# Learned estimates of DFT results for materials that may not exist (not first-principles results)

We ran ML-DFT-HSE06 on amorphous S29Si8Sb3Se54Te6 (remark: a learned potential made the glass) and found that its predicted electronic gap not counting tail states is 2.22 eV.

We ran ML-r2SCAN+rVV10 on CaK$_2$S$_4$Sr$_2$ [#12] and found that its valence-band hole effective mass is 1.50 m₀.

We ran ML-DFT-HSE06 on F$_3$H$_{12}$N$_4$Rb$_3$ [#220] and found that its predicted electronic band gap is 6.70 eV.

When In0.3125Al0.6875P/Hg0.1875Cd0.8125Se on InP(001) is calculated with ML-HSE06+SOC (remark: this method failed a lab check), the valence-band edge of In$_{0.3125}$Al$_{0.6875}$P above that of Hg$_{0.1875}$Cd$_{0.8125}$Se is 0.04 eV.

We ran ML-DFT-r2SCAN on NTi$_2$ [#194] and found that its α$_V$/3 at room temperature is 6.0 ppm/K.

We ran an ML model of a dielectric-dependent hybrid+SOC on the Sr$_{0.5}$Pb$_{0.5}$SnO$_3$–LaLuO$_3$ heterointerface, strained to BaSnO$_3$ (001) (remark: this method failed a lab check) and found that its valence-band edge of Sr$_{0.5}$Pb$_{0.5}$SnO$_3$ above that of LaLuO$_3$ is -0.03 eV.

When Ba$_3$Nb$_2$O$_9$Sr [#164] is calculated with ML-DFT-r2SCAN, the static k value is 75.

When AsLa$_2$Rh$_4$Si$_3$ [#115] is calculated with ML-DFT-r2SCAN, the unscreened plasma frequency is 3.61 eV.

We ran ML-DFT-PBEsol on a (010)-oriented surface of Co$_6$Nb$_5$ [#65] and found that its work function Φ is 4.39 eV.

We ran ML-r2SCAN+rVV10 on bilayer Li2Hf(OH)6 (remark: this method failed a lab check) and found that its ideal work of separation is 0.504 J/m².

When TiSb in contact with AlGaN$_2$(0001) is calculated with ML-r2SCAN with HSE06 band edges (remark: this method failed a lab check), the electron Schottky barrier is 0.94 eV.

When the (010) surface of Cs8KLuSb2I8 [P-1] is calculated with ML-r2SCAN+rVV10, the surface energy is 0.18 J/m².